Properties predicted by machine learning (not calculations)

SnO2(110)/InAs(110) interface by ML-r2SCAN+rVV10 (remark: this method failed a lab check) => work of separation 1.08 J/m²
Ag(100)/K3OI(100) interface by ML-r2SCAN+rVV10 (remark: this method failed a lab check) => work of separation 0.84 J/m²
O3Sc2 (#206), migration of the Sc vacancy, ion charge: 3, path: the easiest by ML-HSE06 on a learned potential's paths => migration barrier 2.27 eV
Br6SeTl2 (#128), (101) surface, from the bulk band edges by ML-r2SCAN+rVV10 => ionization potential 6.66 eV
F6Rb2Si (#52) by ML-r2SCAN0 (remark: without LO-TO splitting) => top optical phonon 791 cm⁻¹
Au3In contact to InP(100) by ML-r2SCAN with HSE06 band edges (remark: this method failed a lab check) => electron barrier 0.49 eV
CoGa3Ni2 (#123) by ML-r2SCAN => bulk modulus 178 GPa
TbHf2P2Se5S6 (P-6m2) by ML-r2SCAN+rVV10 (remark: without LO-TO splitting) => top optical phonon 570 cm⁻¹
HfMn2 (#227), (210) surface by ML-r2SCAN => work function 3.87 eV
InPtY (#194) by ML-r2SCAN => plasma frequency 5.02 eV
Bi2Ge2Hg (#164) by ML-r2SCAN+rVV10 => shear modulus 14.7 GPa
N4Si3Ta (#194), (10-10) surface by ML-r2SCAN => surface energy 1.82 J/m²
IrMn3W2Zr3 (#74) by ML-r2SCAN => bulk modulus 156 GPa
BaMo2O9Se (#4) by ML-GW (G0W0@HSE06) => predicted band gap 5.29 eV
Cu4I2O (#16) by ML-HSE06 => predicted band gap 1.44 eV
Sn(101)/Ru(10-10) interface by ML-r2SCAN+rVV10 (remark: this method failed a lab check) => work of separation 3.44 J/m²
F5Na2NbO (#8) by ML-r2SCAN => predicted band gap 5.12 eV
Sr(111)/BaSO4(001) interface by ML-r2SCAN+rVV10 with HSE06 band edges => electron barrier 1.85 eV
amorphous Sb63Al15Te22 by ML-r2SCAN+rVV10 (remark: a learned potential made the glass) => Young's modulus 33.5 GPa
CsNaP4 (R3c), Na and P on each other's sites, charge: 0 by ML-r2SCAN => energy to exchange two nearby atoms 1.95 eV
RhTa3S6 (P6322) by ML-r2SCAN (remark: without LO-TO splitting) => top optical phonon 413 cm⁻¹
SrBiO3(10-1)/hexagonal MoTe2(0001), lattice match 2 by ML-r2SCAN+rVV10 with HSE06 band edges => valence offset (film less substrate) -0.02 eV
glassy As-Se-Ti (33 at.% Se and 17 at.% Ti, balance As) by ML-r2SCAN+rVV10 (remark: a learned potential made the glass) => density 4.57 g/cm³
O6Sr3W (#14), N_O by ML-r2SCAN with HSE06 band edges (remark: further charges may be stable) => transition level above valence band (+1/0) 1.90 eV
CsLaSe3Zn (#63), Se_Zn, defect formation energy minimized over growth conditions by ML-r2SCAN with HSE06 band edges (remark: further charges may be stable) => formation energy with Fermi level in mid gap 1.11 eV
Ir5Ti4V (#47) by ML-r2SCAN => plasma frequency 3.94 eV
AgBiNb2O7 (#119) by ML-r2SCAN => electronic permittivity 5.87
ordered Hf0.5Zr0.5I4 (#2), temperature: 300 by ML-r2SCAN+rVV10 => mean lattice thermal conductivity with one isotope of each element at 300 K by the Boltzmann equation in r2SCAN 0.43 W/(m K)
amorphous Sb9Se74As17 by ML-r2SCAN+rVV10 (remark: a learned potential made the glass) => formation energy 0.00 eV/atom
Tc3Pb/HfO2, with 2 O/nm² at the interface by ML-r2SCAN (remark: a learned potential made the glass; this method failed a lab check) => effective work function 4.59 eV
In0.1875Ga0.8125As0.6875Sb0.3125/InAs interface on a (110) InAs substrate by ML-HSE06 + spin-orbit coupling (remark: this method failed a lab check) => electron barrier from the first layer into the second -0.11 eV
Hf3In2C2 (R-3m) by ML-r2SCAN => predicted band gap 0.00 eV